Output of a DFT surrogate for real and hypothetical materials (not calculations):

When monoclinic Al$_{2}$Hg$_{3}$Mo$_{3}$Se$_{12}$ (space group P2$_{1}$) is calculated with ML-r2SCAN and r2SCAN+rVV10, the high-frequency relative permittivity is 9.3.
We ran ML-HSE on AgZnAlO3 (space group P21) and found that its high-frequency relative permittivity is 3.56.
When tetragonal K$_{9}$Na$_{3}$Ni$_{4}$O$_{8}$ (space group P4$_{1}$2$_{1}$2) is calculated with ML-HSE, the high-frequency relative permittivity is 3.05.
We ran ML-r2SCAN+U and HSE06 on Rb2NaMnO4 (space group P21/m) and found that its high-frequency relative permittivity is 2.77.
We ran ML-r²SCAN on monoclinic MgFe$_{2}$AsP$_{5}$ (space group Pm) and found that its optical dielectric constant calculated with r2SCAN is 17.9.
We ran ML-r²SCAN on CoAs2 (space group P21/c) and found that its optical dielectric constant calculated with r2SCAN is 27.7.
We ran ML-r²SCAN on monoclinic Ca$_{5}$Lu$_{2}$Si$_{3}$O$_{14}$ (space group C2/c) and found that its high-frequency relative permittivity is 3.15.
When tetragonal Fe$_{12}$Ag$_{8}$P$_{6}$O$_{9}$F$_{25}$ (space group P-4) is calculated with ML-HSE, the high-frequency relative permittivity is 3.09.
When rhombohedral Mg$_{2}$Al$_{6}$B$_{2}$C$_{5}$ (space group R-3c) is calculated with ML-r²SCAN, the high-frequency relative permittivity is 8.6.
When orthorhombic ZrPb$_{3}$Se$_{4}$O$_{10}$ (space group Cmce) is calculated with ML-r²SCAN, the optical dielectric constant calculated with r2SCAN is 4.84.
When orthorhombic Be$_{14}$AlIn$_{8}$Sb$_{7}$N$_{30}$ (space group Pmn2$_{1}$) is calculated with ML-r²SCAN, the optical dielectric constant calculated with r2SCAN is 5.85.
When monoclinic Sr$_{2}$Sc$_{2}$Se$_{5}$ (space group C2/c) is calculated with ML-r2SCANh, the high-frequency relative permittivity is 6.13.
We ran ML-HSE on SrNiF6 (space group R-3m) and found that its high-frequency relative permittivity is 2.88.
We ran ML-HSE on monoclinic Ba$_{2}$SiWS$_{8}$ (space group Cm) and found that its high-frequency relative permittivity is 4.99.
We ran ML-HSE on orthorhombic Sr$_{2}$AlTiS$_{5}$ (space group Pbca) and found that its high-frequency relative permittivity is 5.12.
We ran ML-HSE06, on the structure from r2SCAN on orthorhombic LaY$_{2}$TaO$_{7}$ (space group P222) and found that its high-frequency dielectric constant (HSE06) is 4.03.